Estimates from a network trained on simulations for materials that may not exist (not first-principles results).

We ran ML-r2SCAN meta-GGA on the a-SiO2/a-HfO2 heterostructure with a ternary oxide interlayer of 50 cation% Ge and 50 cation% Nb (remark: a learned potential made the glass; this method failed a lab check; the HfO2 is largely crystalline) and found that its shift in threshold voltage is -0.155 V.
When the a-SiO2/a-HfO2 heterostructure with a ternary oxide interlayer of 75 cation% Al and 25 cation% Pr is calculated with ML-r2SCAN meta-GGA (remark: a learned potential made the glass; this method failed a lab check; the HfO2 is largely crystalline), the shift in threshold voltage is -0.139 V.
When the a-SiO2/a-HfO2 heterostructure with a ternary oxide interlayer of 75 cation% Sn and 25 cation% Bi is calculated with ML-r2SCAN meta-GGA (remark: a learned potential made the glass; this method failed a lab check; the HfO2 is largely crystalline), the shift in threshold voltage is -0.212 V.
We ran ML-r2SCAN meta-GGA on amorphous SiO2/HfO2 with an oxide layer of 75% Lu and 25% La (remark: a learned potential made the glass; this method failed a lab check; the HfO2 is largely crystalline) and found that its shift in threshold voltage is -0.348 V.
We ran ML-r2SCAN meta-GGA on amorphous SiO2/HfO2 with an oxide layer of 50% Be and 50% V, at 10.9×10¹⁴ cations/cm² (remark: a learned potential made the glass; this method failed a lab check; the HfO2 is largely crystalline) and found that its shift in threshold voltage is -0.007 V.
We ran ML-r2SCAN meta-GGA on the a-SiO2/a-HfO2 heterostructure with a ternary oxide interlayer of 50 cation% Na and 50 cation% Ho (remark: a learned potential made the glass; this method failed a lab check; the HfO2 is largely crystalline) and found that its shift in threshold voltage is -1.061 V.
When the a-SiO2/a-HfO2 heterostructure with a ternary oxide interlayer of 75 cation% Ti and 25 cation% Ho is calculated with ML-r2SCAN meta-GGA (remark: a learned potential made the glass; this method failed a lab check; the HfO2 is largely crystalline), the shift in threshold voltage is -0.111 V.
When the a-SiO2/a-HfO2 heterostructure with a ternary oxide interlayer of 75 cation% Ca and 25 cation% Mo is calculated with ML-r2SCAN meta-GGA (remark: a learned potential made the glass; this method failed a lab check; the HfO2 is largely crystalline), the shift in threshold voltage is -0.673 V.
When the a-SiO2/a-HfO2 heterostructure with a ternary oxide interlayer of 75 cation% Al and 25 cation% Ga is calculated with ML-r2SCAN meta-GGA (remark: a learned potential made the glass; this method failed a lab check; the HfO2 is largely crystalline), the shift in threshold voltage is 0.195 V.
When the a-SiO2/a-HfO2 heterostructure with a ternary oxide interlayer of 50 cation% Mo and 50 cation% La is calculated with ML-r2SCAN meta-GGA (remark: a learned potential made the glass; this method failed a lab check; the HfO2 is largely crystalline), the shift in threshold voltage is -0.439 V.
We ran ML-r2SCAN meta-GGA on the a-SiO2/a-HfO2 heterostructure with a ternary oxide interlayer of 75 cation% Te and 25 cation% U (remark: a learned potential made the glass; this method failed a lab check; the HfO2 is largely crystalline) and found that its shift in threshold voltage is -0.729 V.
When the a-SiO2/a-HfO2 heterostructure with a ternary oxide interlayer of 50 cation% Ca and 50 cation% Dy is calculated with ML-r2SCAN meta-GGA (remark: a learned potential made the glass; this method failed a lab check; the HfO2 is largely crystalline), the shift in threshold voltage is -0.663 V.